Machine-learning estimates, not calculations

We ran surrogate r²SCAN+rVV10 on TbMg(100) (Pm-3m) deposited on Sn(100) (I4<sub>1</sub>/amd) and found that its work of separation is 2.41 J/m^2. When In(110) (I4/mmm) deposited on ScTaO<sub>4</sub>(010) (P2/c) is calculated with surrogate r²SCAN+rVV10 (remark: this method failed a lab check: work of separation), the work of separation is 0.46 J/m^2. When NbIr(101) (P4/mmm) deposited on TiSi<sub>2</sub>(111) (Fddd) is calculated with surrogate r²SCAN+rVV10, the work of separation is 3.74 J/m^2. We ran surrogate r²SCAN+rVV10 on Co(10-11) (P6<sub>3</sub>/mmc) deposited on AgScSe<sub>2</sub>(10-10) (P-3m1) (remark: this method failed a lab check: work of separation) and found that its work of separation is 1.85 J/m^2. When P4/mmm MnPt(101) on P6/mmm CoSn(20-21) is calculated with surrogate r²SCAN+rVV10, the work of separation is 2.88 J/m^2. We ran surrogate r²SCAN+rVV10 on Ga<sub>2</sub>O<sub>3</sub>(0001) (R-3c) deposited on Cs<sub>2</sub>TeBr<sub>6</sub>(111) (Fm-3m) and found that its work of separation is 0.38 J/m^2. We ran surrogate r²SCAN+rVV10 on MnTe(0001) (P6<sub>3</sub>/mmc) deposited on Ag<sub>2</sub>BaSnS<sub>4</sub>(010) (I222) and found that its work of separation is 1.02 J/m^2. We ran surrogate r²SCAN+rVV10 on Mg(0001) (P6<sub>3</sub>/mmc) deposited on TmTl(111) (Pm-3m) and found that its work of separation is 1.54 J/m^2. We ran surrogate r²SCAN+rVV10 on HoRh(111) (Pm-3m) deposited on Mg<sub>2</sub>PN<sub>3</sub>(100) (Cmc2<sub>1</sub>) (remark: this method failed a lab check: work of separation) and found that its work of separation is 1.96 J/m^2. When Im-3m Ra(100) on Pm-3m NiAl(110) is calculated with surrogate r²SCAN+rVV10, the work of separation is 1.25 J/m^2. We ran surrogate r²SCAN+rVV10 on P-6m2 TaN(10-11) on Cmc21 Ge2ON2(110) (remark: this method failed a lab check: work of separation) and found that its work of separation is 3.16 J/m^2. We ran surrogate r²SCAN+rVV10 on Tc(0001) (P6<sub>3</sub>/mmc) deposited on Ti(0001) (P6<sub>3</sub>/mmc) and found that its work of separation is 5.37 J/m^2. When Mo<sub>2</sub>N(100) (I4<sub>1</sub>/amd) deposited on AlSb(111)A (F-43m) is calculated with surrogate r²SCAN+rVV10 (remark: this method failed a lab check: work of separation), the work of separation is 1.82 J/m^2. We ran surrogate r²SCAN+rVV10 on Fe(100) (Im-3m) deposited on LaGa<sub>2</sub>(10-12) (P6/mmm) and found that its work of separation is 2.76 J/m^2. We ran surrogate r²SCAN+rVV10 on P-31m Ta2N(10-10) on Fm-3m BaS(100) (remark: this method failed a lab check: work of separation) and found that its work of separation is 1.37 J/m^2. We ran surrogate r²SCAN+rVV10 on CaSnO<sub>3</sub>(100) (Pnma) deposited on RbCl(110) (Fm-3m) and found that its work of separation is 0.53 J/m^2. When R-3m Ti5Al2C3(0001) on P3121 BeF2(10-10) is calculated with surrogate r²SCAN+rVV10 (remark: this method failed a lab check: work of separation), the work of separation is 1.71 J/m^2. We ran surrogate r²SCAN+rVV10 on I-4 Cu2ZnSnS4(001) on R-3c InF3(10-14) and found that its work of separation is 1.01 J/m^2. We ran surrogate r²SCAN+rVV10 on Fddd RuAl2(101) on P63/mmc GaS(0001) and found that its work of separation is 0.46 J/m^2. When TbAs(100) (Fm-3m) deposited on Nb(111) (Im-3m) is calculated with surrogate r²SCAN+rVV10, the work of separation is 2.44 J/m^2. When I4/mcm Zr2Si(001) on R-3m Ba3P2O8(0001) is calculated with surrogate r²SCAN+rVV10 (remark: this method failed a lab check: work of separation), the work of separation is 0.71 J/m^2. We ran surrogate r²SCAN+rVV10 on Sb(0001) (R-3m) deposited on WB<sub>2</sub>(0001) (P6<sub>3</sub>/mmc) and found that its work of separation is 2.29 J/m^2. We ran surrogate r²SCAN+rVV10 on CaHCl(001) (P4/nmm) deposited on ZnAs<sub>2</sub>(100) (P2<sub>1</sub>/c) and found that its work of separation is 0.29 J/m^2. We ran surrogate r²SCAN+rVV10 on Mo<sub>2</sub>GaC(0001) (P6<sub>3</sub>/mmc) deposited on HgIn(10-14) (R-3m) and found that its work of separation is 2.91 J/m^2.